crystal & method & remark & ideal work of separation [J m-2] \\
\hline
Y6WO12(11-20) covered by BaBiO3(10-1) & ML-r2SCAN+rVV10 & this method failed a lab check & 1.5 \\
NiCl2(0001) covered by Ba2PdF6(100) & ML-r2SCAN+rVV10 & this method failed a lab check & 0.3 \\
CaF2(110) covered by MgS(100), lattice match 2 & ML-r2SCAN+rVV10 & this method failed a lab check & 0.7 \\
BaSnO3(110) covered by BaMoO4(101) & ML-r2SCAN+rVV10 & this method failed a lab check & 0.9 \\
Fm-3m NiSi2(110) on Fm-3m Th(100) & ML-r2SCAN+rVV10 & this method failed a lab check & 3.0 \\
Sr3BiN(110) covered by Ti2O(01-11) & ML-r2SCAN+rVV10 & this method failed a lab check & 0.9 \\
Mo5Si3(110) covered by Y2BiO2(001) & ML-r2SCAN+rVV10 & this method failed a lab check & 2.8 \\
Nb3Sn(111) covered by La3TaO7(100) & ML-r2SCAN+rVV10 & this method failed a lab check & 2.3 \\
PtS(101) covered by MnPt(110) & ML-r2SCAN+rVV10 & this method failed a lab check & 2.4 \\
InF3(01-12) covered by PbI2(0001) [4H polytype] & ML-r2SCAN+rVV10 & this method failed a lab check & 0.2 \\
SnO2(110) covered by BaZrO3(100), lattice match 2 & ML-r2SCAN+rVV10 & this method failed a lab check & 1.5 \\
Cu2ZnGeS4(001) covered by In(101) & ML-r2SCAN+rVV10 & this method failed a lab check & 0.8 \\
AuSn4(010) covered by SrTiO3(110) & ML-r2SCAN+rVV10 & this method failed a lab check & 0.6 \\
YRh2(111) covered by Cr(100) & ML-r2SCAN+rVV10 & this method failed a lab check & 3.2 \\
P63/mmc WB2(0001) on Cmcm ZrGe2(021) & ML-r2SCAN+rVV10 & this method failed a lab check & 3.8 \\
TiB(101) covered by Nb(100) & ML-r2SCAN+rVV10 & this method failed a lab check & 4.9 \\